These calculated values have been blurred a little, so none is exact

crystal; symmetry; case; method; remark; result
wurtzite GaN; P63mc; Be on Ga's site next to Be on Ga's site; approximate DFT-HSE06; the host may rearrange around Be_Ga–Be_Ga(+1); binding energy Eb (> 0 is attractive) for Be(Ga)⁰ + Be(Ga)⁰ + h⁺ -> (Be(Ga)-Be(Ga))⁺¹ 1.06 eV
monoclinic HfO2; P21/c; Sr on Hf's site next to interstitial F; approximate DFT-HSE06; "Sr_Hf–F_i(-1) can rearrange into a lower defect; the host may rearrange around Sr_Hf–F_i(-1); Sr_Hf–F_i can rearrange into a lower defect; the host may rearrange around Sr_Hf(0); F_i can rearrange into a lower defect"; binding energy Eb (> 0 is attractive) for Sr(Hf)⁰ + Fᵢ⁻¹ -> (Sr(Hf)-Fᵢ)⁻¹ 2.42 eV
monoclinic ZrO₂; P2₁/c; germanium–calcium defect pair (Ge(Zr)–Ca(Zr)); approximate DFT-HSE06; -; binding energy Eb (> 0 is attractive) for Ca(Zr)⁻² + Ge(Zr)⁰ -> (Ca(Zr)-Ge(Zr))⁻² 0.77 eV
α-Al2O3; R-3c; C on Al's site next to C on Al's site; approximate DFT-HSE06; "the host may rearrange around C_Al–C_Al(0); C_Al–C_Al(0) may not be converged"; binding energy Eb (> 0 is attractive) for neutral defects 5.2 eV
SiC; P63mc; S migration by the vacancy mechanism, 4H, on Si's site, paired with a vacancy of Si, charge -2; approximate DFT-r2SCAN; -; migration barrier within the (0 0 1) plane 4.48 eV
cubic diamond (C); -; oxygen–oxygen defect pair (O(C)–O(C)); approximate DFT-HSE06; -; double donor level (+2/+1) below Ec 3.35 eV